Machine-learning estimates, not calculations

With estimated r2SCAN+rVV10, we obtain for CuAl2 (110)/CaO (100) (remark: this method failed a lab check: work of separation) a work of separation of 1.3 J/m².
Calculations on Mg (10-10)/LaCu2 (10-11) with estimated r2SCAN+rVV10 yield a work of separation of 1.8 J/m².
Calculations on RbLaSe2 (0001)/Sr2NI (10-14) with estimated r2SCAN+rVV10 yield a work of separation of 0.2 J/m².
With estimated r2SCAN+rVV10, we obtain for HfW2 (110)/Ta2C (0001) a work of separation of 5 J/m².